Surrogate-model predictions

* 4H-SiC, substitutional Te on the Si site immediately neighbouring one B atom in place of a host C atom: estimated HSE06 (remark: shallow levels aren't counted) +1/-1 thermodynamic level (from VBM) 2.85 eV
* InGaZnO4 (space group P2/m), Ca_Zn-Ga_O pair, an ordered alloy: ML-estimated HSE06 (remark: shallow levels aren't counted) 0/-1 ionization level above the VBM 2.69 eV
* HfZrO4 (space group Pc), single Si atom replacing O next to substitutional F on the O site, an ordered alloy: ML-predicted HSE06 (remark: shallow levels aren't counted) +7/+5 level, VBM-referenced 2.09 eV
* diamond cubic Si (space group Fd-3m), complex of a C atom occupying a Si site and interstitial Si: estimated HSE06 (remark: shallow levels aren't counted) transition level above valence band (+2/0) 0.34 eV
* wurtzite GaN (space group P63mc), nearest-neighbor pair of tantalum replacing a gallium atom and manganese on the gallium site: ML-predicted HSE06 (remark: shallow levels aren't counted) thermodynamic +1/0 level above the valence band 2.84 eV
* zinc-blende AlAs, Li_Al-O_As complex: ML-estimated HSE06 (remark: shallow levels aren't counted) transition level above valence band (0/-1) 0.37 eV
* zinc-blende InP, nearest-neighbor pair of an extra, interstitial C atom and a Zr_In substitution: ML-predicted HSE06 (remark: shallow levels aren't counted) transition level for 0/-1 relative to the VBM 1.34 eV
* hafnon, HfSiO4, complex of a K_Si substitution and lanthanum at a hafnium site: ML-estimated HSE06 (remark: shallow levels aren't counted) ε(+1/0) − E_V 0.81 eV
* hexagonal BN, Ca_B substitutional defect and a single B atom replacing N on neighbouring sites: ML-predicted HSE06 (remark: shallow levels aren't counted) position of the 0/-1 level above the VBM 3.44 eV
* fluorite CaF2, B atom occupying a Ca site paired with an extra, interstitial Co atom: estimated HSE06 (remark: shallow levels aren't counted) +1/0 ionization level above the VBM 6.84 eV
* zinc-blende GaAs, complex of Li on the Ga site and interstitial As: ML-predicted HSE06 (remark: shallow levels aren't counted) position of the +1/0 level above the VBM 0.36 eV
* 2H-WSe2 (space group P63/mmc), F_Se-V_Se pair: ML-predicted HSE06 (remark: shallow levels aren't counted) position of the +1/0 level above the VBM 0.63 eV